melt-quenched amorphous LiSiTe (atomic ratio Li:Si:Te = 28:38:34)
functional: ML-r2SCAN with HSE06's shift
remark: a learned potential made the glass; this method failed a lab check
estimated Tauc bandgap Eg: 1.46 eV

Sn (100) on top of X2 oxyorthosilicate-type Y2SiO5 (−111)
functional: ML-r2SCAN+rVV10
remark: this method failed a lab check
work of separation: 0.66 J/m^2

amorphous As57Sb11S17Se15
functional: ML-r2SCAN+D3
remark: a learned potential made the glass
estimated electronic gap not counting tail states: 1.43 eV

SrPt(PO4)2 (C2/m), (100) surface, from the bulk band edges
functional: ML-HSE06
ionization energy: 9.35 eV

Pm-3m SrTl (110) on I-42d AgGaSe2 (110)
functional: ML-r2SCAN+rVV10 with HSE06 band edges
remark: this method failed a lab check
n-SBH: 0.10 eV

RaZr(PO4)2 (P212121)
functional: ML-r2SCAN+U
remark: without LO-TO splitting
highest-frequency Γ mode without LO–TO splitting: 1182 cm⁻¹

Sc8O3N (P63mc, hexagonal), neutral missing nitrogen atom (VN), nitrogen chemical potential at its upper limit
functional: ML-r2SCAN
E_f: 4.47 eV

amorphous Ta55Fe23Ti15Hf7 oxide
functional: ML-r2SCAN+rVV10
remark: a learned potential made the glass
Young's modulus: 97 GPa

P-3m1 NiTe2 (0001) on top of P42/mnm MnO2 (100)
functional: ML-r2SCAN+rVV10
remark: this method failed a lab check
work of separation: 0.70 J/m^2

Pd4InGa (Pmn21), (010) surface
functional: ML-r2SCAN+rVV10
E_vac − EF: 4.57 eV

Pd (111)/1L α-In2Se3 (octahedral In down) contact
functional: ML-r2SCAN+rVV10 with HSE06 band edges
remark: this method failed a lab check
n-SBH: -0.20 eV

Pm-3n Mo3Ge (100) on P63/mmc Mg3BN3 (10-10)
functional: ML-r2SCAN+rVV10 with HSE06 band edges
remark: this method failed a lab check
n-SBH: 0.72 eV

strontium ruthenium hydride Sr2RuH6 (Fm-3m, cubic)
functional: ML-r2SCAN
me*: 0.79 m0

PtGeTe4 (C2/m, monoclinic)
functional: ML-r2SCAN+rVV10
plasma energy ħω_p: 4.11 eV

melt-quenched amorphous WN (atomic ratio W:N = 76:24)
functional: ML-r2SCAN
remark: a learned potential made the glass
E_form: 0.17 eV atom⁻¹

radium manganese titanium oxide Ra4MnTiO8 (P6122, hexagonal)
functional: ML-r2SCAN+U
remark: without LO-TO splitting
highest-frequency Γ mode without LO–TO splitting: 657 cm⁻¹

barium manganese scandium sulfide BaMnSc2S5 (Pmc21, orthorhombic), S_Sc + Sc_S antisite pair, charge: 0
functional: ML-r2SCAN+rVV10
formation energy of a close antisite pair: 5.12 eV

Zr3Au on a β-Ga2O3 (-201) substrate
functional: ML-r2SCAN
specific interfacial energy: -4.33 J/m^2

GaAgSiSe4 (I-4, tetragonal), gallium-on-silver antisite defect (GaAg)
functional: ML-HSE06
remark: further charges may be stable
transition level ε(1+/0) measured from the VBM: 1.43 eV

MgV2Se6 (C2/m)
functional: ML-r2SCAN
B0: 28.1 GPa

yttrium ruthenium selenide Y4RuSe2 (Cmcm, orthorhombic), (010)-oriented surface
functional: ML-r2SCAN+rVV10
E_vac − EF: 3.28 eV

Hf-Zn-In compound HfZnIn2 (I4/mmm, tetragonal)
functional: ML-r2SCAN
B0: 92 GPa

niobium indium carbide Nb4InC3 (P63/mmc, hexagonal)
functional: ML-r2SCAN
plasma energy ħω_p: 3.18 eV

amorphous Sr67Ga33 oxide
functional: ML-r2SCAN
remark: a learned potential made the glass
dielectric constant κ (static): 12.9